Compound & Symmetry & Method & Magnetization [T] \\
\hline
Fe$_{5}$Ir$_{6}$Pt$_{9}$ & Pmm2 & ML-r2SCAN & 0.184 \\